Surrogate-model predictions

Q: What does ML-predicted HSE06 give for In on B's site next to Si on B's site in h-BN?
A: The binding energy of the pair in charge state +1 is 0.25 eV.

Q: What does ML-predicted HSE06 give for Co at an interstitial site directly beside the I_O substitutional defect in baddeleyite-type HfO2?
A: The binding energy (positive if they attract) (I_O(-1) + Co_i(-1) → I_O–Co_i(-2)) is 0.65 eV.

Task: estimate the ML-estimated HSE06 result for the N_O substitutional defect with the Zn_La substitutional defect as its nearest neighbour in hexagonal La2O3.
Answer: binding energy (positive if they attract) (between neutral defects) 1.84 eV

Q: What does estimated HSE06 give for sodium substituting for beryllium paired with titanium on the beryllium site in wurtzite BeO?
A: The binding energy (positive if they attract) (Na_Be(-1) + Ti_Be(+1) → Na_Be–Ti_Be(0)) is 0.82 eV.

Q: What does ML-predicted HSE06 give for Ge in interstitial configuration in charge state 0 in Sc2O3 (bixbyite)?
A: The long-range migration barrier is 1.13 eV.

Q: What does ML-estimated HSE06 give for a single In atom replacing Zr as a nearest neighbour of Mn at a site normally held by Zr in HfZrO4 [Pc] (an ordered alloy) (remark: shallow levels aren't counted)?
A: The -2/-3 level relative to the VBM is 2.97 eV.

Q: What does estimated HSE06 give for Se on interstitial sites carrying total charge -2 in Y2O3 [Ia-3] (bixbyite)?
A: The energy barrier for diffusion (excluding formation) is 1.59 eV.

Task: estimate the surrogate r2SCAN result for I_int [-1] in Al2O3 (corundum).
Answer: migration barrier 1.62 eV

Q: What does ML-predicted HSE06 give for a complex of Be substituting for Ge and W replacing a Ge atom in quartz-type GeO2?
A: The complex binding energy for total charge +1 is 2.1 eV.

Q: What does estimated HSE06 give for vacancy-mediated Lu_Zn (V_Zn partner) in the -1 charge state in ZnO [P63mc] (wurtzite)?
A: The migration barrier is 1.37 eV.

Q: What does ML-HSE06 give for Bi on C's site next to interstitial H in 4H-SiC [P63mc]?
A: The complex binding energy with E_F at the conduction band's bottom is 0.06 eV.

Task: estimate the estimated HSE06 result for the Nb_Al-Ti_Al pair in wurtzite AlN.
Answer: Fermi-level-dependent binding energy at the valence band's top -1.01 eV

Q: What does ML-predicted HSE06 give for a single Si atom replacing S adjacent to a single Fe atom replacing W in 2H-WS2 [P63/mmc] (remark: shallow levels aren't counted)?
A: The ε(-1/-2) referenced to the valence band edge is 1.34 eV.

Task: estimate the surrogate HSE06 result for mobile interstitial Sb carrying total charge 0 in hafnon, HfSiO4.
Answer: diffusion barrier 0.47 eV

Q: What does ML-HSE06 give for O in place of one Ti atom paired with Se substituting for O in tetragonal SrTiO3?
A: The binding energy (positive if they attract) (O_Ti(0) + Se_O(0) → O_Ti–Se_O(0)) is 1.2 eV.

Task: estimate the ML-predicted HSE06 result for the Sn_C-F_i pair in cubic diamond (C).
Answer: binding energy (positive if they attract) (Sn_C(0) + F_i(-1) → Sn_C–F_i(-1)) 0.04 eV

Task: estimate the ML-estimated HSE06 result for Al on the In site next to a Ge_In substitution in zinc-blende InP.
Answer: binding energy (positive if they attract) (between neutral defects) -0.06 eV

Task: estimate the ML-r2SCAN result for F_int in NiSi2 (fluorite-type).
Answer: hopping barrier for long-range diffusion 0.68 eV

Q: What does ML-HSE06 give for a nearest-neighbor pair of a P atom occupying a La site and Li at an Al site in rhombohedral LaAlO3 [R-3c]?
A: The charge-neutral pair binding energy is 5.81 eV.

Task: estimate the ML-predicted r2SCAN result for vacancy-mediated Sr_Si (V_Si partner) in charge state -4 in silicon.
Answer: energy barrier for diffusion (excluding formation) 2.44 eV

Q: What does estimated HSE06 give for a complex of Ge at a Zr site and a N_i interstitial in m-ZrO2?
A: The complex binding energy, Ge_Zr(0) + N_i(-1) → Ge_Zr–N_i(-1) is 0.8 eV.

Q: What does ML-predicted HSE06 give for one Ag atom in place of a host Ga atom immediately neighbouring La on the Ga sublattice in crystalline InGaZnO4, with Ga and Zn ordered in rows (remark: shallow levels aren't counted)?
A: The transition level above valence band (0/-1) is 1.04 eV.

Q: What does ML-predicted HSE06 give for In on Ga's site next to La on Ga's site in wurtzite GaN?
A: The binding energy (positive if they attract) (Fermi level at the conduction band's bottom) is -0.04 eV.

Task: estimate the surrogate r2SCAN result for interstitial Ta, q = +3 in CdTe [F-43m] (zinc-blende).
Answer: migration barrier 1.23 eV